(La₂O₃)₀.₅₂₇(HfO₂)₀.₃₅₁(TeO₂)₀.₀₇₆(PbO)₀.₀₄₆ glass by ML-r2SCAN+rVV10 (remark: a learned potential made the glass) -> Young's modulus 85 GPa
Al₂O₃–Y₂O₃–HfO₂ glass (78.3 mol% Al₂O₃, 10.4 mol% Y₂O₃, 11.3 mol% HfO₂) by ML-r2SCAN+rVV10 (remark: a learned potential made the glass) -> Young's modulus 149 GPa
amorphous H34N49Zn17 at 2.031 g/cm³ by ML-r2SCAN+rVV10 (remark: a learned potential made the glass) -> Young's modulus 87 GPa
glassy Co₆₅Ni₆P₂₉ (at.%) by ML-r2SCAN (remark: a learned potential made the glass; the modulus is about 15% above a fully relaxed glass's) -> Young's modulus 169 GPa
In₂O₃–SiO₂–ZnO glass (72.4 mol% In₂O₃, 15.5 mol% SiO₂, 12.1 mol% ZnO) by ML-r2SCAN+rVV10 (remark: a learned potential made the glass) -> Young's modulus 104 GPa
amorphous Al0.49Si0.47La0.04O0.645N0.727 by ML-r2SCAN+rVV10 (remark: a learned potential made the glass) -> Young's modulus 179 GPa
amorphous Mg57As20Se16Te7 by ML-r2SCAN+rVV10 (remark: a learned potential made the glass) -> Young's modulus 49.0 GPa
Ga₁₇Ge₃₁P₂₅Te₂₇ glass (at.%) by ML-r2SCAN+rVV10 (remark: a learned potential made the glass) -> Young's modulus 47.9 GPa